Neural-network predictions for materials that may not exist.

| Formula | Symmetry | Case | Functional | Remark | (-/0) defect level above the top of the valence band [eV] |
|---|---|---|---|---|---|
| BaSb2O6 | P-31m, trigonal | point defect N(O) | ML-r2SCAN with HSE06 band edges | further charges may be stable | 3.0 |